Approximate values from a learned model for known or invented materials (not first-principles results)

Task: estimate the ML-r²SCAN result for Ga3AgPd4La2 (P-4m2, no. 115).
Answer: lowest plasmon energy 12 eV

Q: What does ML-r²SCAN give for Fe30Nb3Ta2Si30 (Cm, no. 8)?
A: The largest spin magnetic moment in an atom-centered sphere is 1.6 μ_B.